# Neural-network predictions for possibly hypothetical materials (not first-principles results)

formula  space group  theory  phonon free energy F_ph(50 K) [meV per atom]
Ge2Mn2NbNi2  #1  ML-r2SCAN  33
BaClH  #166  ML-r2SCAN+rVV10  62
AgO5PSn  #15  ML-r2SCAN  78
K2Np2PuS6  #12  ML-r2SCAN+rVV10  29
Ag3As5P6  I-43m  ML-r2SCAN  37
Ga2Se6Zn3  #146  ML-r2SCAN+rVV10  28
InMn2O6Sc  #146  ML-r2SCAN+U  65
Sb2Sn2Sr  #194  ML-r2SCAN+rVV10  17
BaO9SeW2  #4  ML-r2SCAN  69
BaGe4O9  #150  ML-r2SCAN  75
RaAg2SiO4  I222  ML-r2SCAN+rVV10  58
IORb3  #221  ML-r2SCAN+rVV10  17
Br5Pa2  #11  ML-r2SCAN+rVV10  19
CaLi2O2  P-3m1  ML-r2SCAN  70
Ca2O8PoScW  #14  ML-r2SCAN+U  60
CaN2Ti  #33  ML-r2SCAN  71
BiCo3Ge2TaTiV  #8  ML-r2SCAN+rVV10  38
trirutile F6Fe2Li  #102  ML-r2SCAN+U  53
Ga3Mn4O20VZr8  #2  ML-r2SCAN+U  60
O3SrTa  #221  ML-r2SCAN  57
NiO5Sn2  #63  ML-r2SCAN+U  68
As3RbSn3  #62  ML-r2SCAN+rVV10  22
P2Rh  #14  ML-r2SCAN  57
Co5InO11TaY  #1  ML-r2SCAN  62
LiO4PRa  #159  ML-r2SCAN  81
HfMgN2  #156  ML-r2SCAN  70
AsBaFMg  #129  ML-r2SCAN  32
Cs2O6Rb3Re  #12  ML-r2SCAN  43
S4Ta3  #176  ML-r2SCAN  43
Ag4GaK7O10  #33  ML-r2SCAN  45
MoV2Rh4  I4/mmm  ML-r2SCAN  33
Ba2InS5Y  #36  ML-r2SCAN+rVV10  31